{"compound": "1L-InSe supported on Mo(111)", "method": "ML-r2SCAN+rVV10 with HSE06 band edges", "remark": "this method failed a lab check", "electron injection barrier [eV]": 1.0}
{"compound": "1L-SnO supported on TaSe2", "method": "ML-r2SCAN+rVV10 with HSE06 band edges", "remark": "this method failed a lab check", "electron injection barrier [eV]": 3.1}
{"compound": "1L-WSe2 supported on NbS2", "method": "ML-r2SCAN+rVV10 with HSE06 band edges", "remark": "this method failed a lab check", "electron injection barrier [eV]": 1.9}
{"compound": "1L-PtTe2 supported on CoSi2(110)", "method": "ML-r2SCAN+rVV10 with HSE06 band edges", "remark": "this method failed a lab check", "electron injection barrier [eV]": 0.9}
{"compound": "1L-GeSe supported on ZrC(100)", "method": "ML-r2SCAN+rVV10 with HSE06 band edges", "remark": "this method failed a lab check", "electron injection barrier [eV]": 1.1}
{"compound": "1L-α-In2Se3 (octahedral In down) supported on CoSi2(111)", "method": "ML-r2SCAN+rVV10 with HSE06 band edges", "remark": "this method failed a lab check", "electron injection barrier [eV]": -0.4}
{"compound": "1L-HfSe2 supported on TiN(100)", "method": "ML-r2SCAN+rVV10 with HSE06 band edges", "remark": "this method failed a lab check", "electron injection barrier [eV]": 0.1}
{"compound": "monolayer HfSe2 on Ti3C2Cl2", "method": "ML-r2SCAN+rVV10 with HSE06 band edges", "remark": "this method failed a lab check", "electron injection barrier [eV]": 0.2}
{"compound": "monolayer SnSe on Pd(110)", "method": "ML-r2SCAN+rVV10 with HSE06 band edges", "remark": "this method failed a lab check", "electron injection barrier [eV]": 0.7}
{"compound": "1L-PdSe2 supported on Nb(110)", "method": "ML-r2SCAN+rVV10 with HSE06 band edges", "remark": "this method failed a lab check", "electron injection barrier [eV]": 1.1}
{"compound": "1L-ZrS2 supported on HfTe2", "method": "ML-r2SCAN+rVV10 with HSE06 band edges", "remark": "this method failed a lab check", "electron injection barrier [eV]": 0.3}
{"compound": "1L-MoTe2 supported on HfN(100)", "method": "ML-r2SCAN+rVV10 with HSE06 band edges", "remark": "this method failed a lab check", "electron injection barrier [eV]": 0.5}
{"compound": "1L-BiOBr supported on ZrSiSe", "method": "ML-r2SCAN+rVV10 with HSE06 band edges", "remark": "this method failed a lab check", "electron injection barrier [eV]": 0.1}
{"compound": "1L-GaSe supported on NbC(100)", "method": "ML-r2SCAN+rVV10 with HSE06 band edges", "remark": "this method failed a lab check", "electron injection barrier [eV]": 0.4}
{"compound": "1L-ZrNCl supported on Ir(111)", "method": "ML-r2SCAN+rVV10 with HSE06 band edges", "remark": "this method failed a lab check", "electron injection barrier [eV]": 0.5}
{"compound": "monolayer Bi2Te3 on Ru(0001)", "method": "ML-r2SCAN+rVV10 with HSE06 band edges", "remark": "this method failed a lab check", "electron injection barrier [eV]": -0.7}